Estimates for ideal, clean interfaces

When a Fm-3m Pb(100)/R3m GeTe(11-20) stack is calculated with ML-r2SCAN+rVV10 (remark: this method failed a lab check: work of separation), the work of separation is 0.59 J/m². When a Pd(111)/C-terminated Ti3AlC(001) (antiperovskite structure) stack is calculated with ML-r2SCAN+rVV10 (remark: this method has passed no lab check, and failed one on pairs that react), the work of separation is 4.03 J/m². When I4/mmm MoSi2(110) on Fm-3m VH2(111) is calculated with ML-r2SCAN+rVV10, the work of separation is 2.68 J/m². When a Pm-3m Ba3SnO(111)/P-6m2 ZrTe(10-10) stack is calculated with ML-r2SCAN+rVV10, the work of separation is 1.16 J/m². When Fm-3m Ag(100) on P63/mmc Zr(10-11) is calculated with ML-r2SCAN+rVV10, the work of separation is 2.85 J/m². When a P63/mmc Ti3AlC2(0001)/P63/mmc Nb2GaC(0001) stack is calculated with ML-r2SCAN+rVV10, the work of separation is 4.97 J/m². When a P63/mmc Ti2AlC(0001)/P6/mmm LaZn5(10-10) stack is calculated with ML-r2SCAN+rVV10, the work of separation is 3.4 J/m². When a P4132 Mo3Al2C(100)/Pm-3n V3Si(100) stack is calculated with ML-r2SCAN+rVV10, the work of separation is 5.36 J/m². When R-3c Cr2O3(01-12) on Pna21 ZnGeN2(010) is calculated with ML-r2SCAN+rVV10, the work of separation is 3.02 J/m². When a Pm-3m NbO(110)/P63/mmc CaIn2P2(10-10) stack is calculated with ML-r2SCAN+rVV10 (remark: this method failed a lab check: work of separation), the work of separation is 1.07 J/m². We ran ML-r2SCAN+rVV10 on a P-6m2 MoC(10-10)/Pm-3n V3Sn(111) stack and found that its work of separation is 4.81 J/m². We ran ML-r2SCAN+rVV10 on an Amm2 KNbO3(100)/Pm-3m PbTiO3(100) stack and found that its work of separation is 1.09 J/m².